Neural-network predictions for materials that may not exist:

Calculations on As1 Pb3 Te4(110) surface (space group P4/mmm) with an ML model of the study of adsorption in HSE06+D4 (starting from r²SCAN+rVV10's structures) yield a ΔE_O* (HSE06+D4) of 1.5 eV.
Calculations on Au3 Ge3 K1(121) surface (space group Pmmn) with ML-RPBE yield a DFT-RPBE adsorption energy E_ads of N of 1.1 eV.
Calculations on the (10-17) surface of PdCu6 (space group R-3m) with an ML model of the study of adsorption in HSE06+D4 (starting from r²SCAN+rVV10's structures) yield a ΔE_S* (HSE06+D4) of -1.6 eV.
With ML-RPBE, we obtain for the (110) surface of Ni2ZrSi (space group Fm-3m) a RPBE adsorption energy of OH of -1.5 eV.
With an ML model of the study of adsorption in HSE06 (starting from r²SCAN's structures), we obtain for Bi1 Ga1 Ni3(11-20) surface (space group P-6m2) a HSE06-calculated hydrogen adsorption energy ΔE_H of -0.7 eV.
Calculations on Cu1 O3 Pd2(01-12) surface (space group P-3m1) with an ML model of the study of adsorption in HSE06 (starting from r²SCAN+rVV10's structures) yield a HSE06-calculated oxygen adsorption energy ΔE_O of 2.4 eV.
With ML-RPBE, we obtain for As1 P1 Y2(0001) surface (space group R-3m) a DFT-RPBE adsorption energy E_ads of H of -0.1 eV.
Calculations on the (101) surface of MgAl3SiP5 (space group P1) with ML-RPBE yield a RPBE adsorption energy of OH of -0.5 eV.
Calculations on In1 N2 Ti3(10-10) surface (space group P6_3/mmc) with ML-RPBE yield a DFT-RPBE adsorption energy E_ads of O of -1.6 eV.
Calculations on Ca1 Ga3 Zn1(110) surface (space group Pm-3m) with ML-RPBE yield a RPBE adsorption energy of OH of -1.0 eV.
Calculations on Au1 La1 Mn2 Ni2 O12(001) surface (space group P-1) with ML-RPBE yield a DFT-RPBE adsorption energy E_ads of H of -1.7 eV.
Calculations on the (01-12) surface of Ca2P2O7 (space group P-3) with an ML model of the study of adsorption in HSE06 (starting from r²SCAN's structures) yield a HSE06-calculated chlorine adsorption energy ΔE_Cl of 1.0 eV.